Properties predicted by machine learning for real and hypothetical materials

La-Mg compound La$_{2}$Mg (P4/mmm, no. 123), (103) face by ML-r2SCAN meta-GGA → E$_{vac}$ − E$_{F}$ 3.13 eV
cubic ScN(100) on a cubic RbCl(100) substrate by ML-r2SCAN+rVV10 with HSE06 band edges → ΔE$_{v}$ (ScN relative to RbCl) 3.82 eV
NbNiZn (P-62m) by ML-r2SCAN meta-GGA → rigidity modulus 77 GPa
crystalline Hf3Nb on amorphous Al2O3 with 2 O/nm² between them by ML-r2SCAN meta-GGA (remark: a learned potential made the glass; this method failed a lab check) → effective work function 3.68 eV